Estimated by a model fitted to DFT

With ML-estimated r2SCAN, we obtain for interstitial Ta atoms, q = +3 in SiC (P63mc) (4H) an energy barrier for diffusion (excluding formation) of 2.2 eV.